orthorhombic NH4MnF3 perovskite, (101)-oriented surface, from the bulk band edges; ML-hybrid DFT (HSE06); ionization potential (IP) 6.30 eV
LiYSn2Se2S2 in Pc, (010) surface, from the bulk band edges; ML-DFT (r2SCAN); ionization potential (IP) 4.72 eV